A fitted model's guesses for materials that may not exist:

ML-r2SCAN+U gives tetragonal Ni1 O4 P2 (P4₂/mbc) a hole effective mass of 2.02 m_0.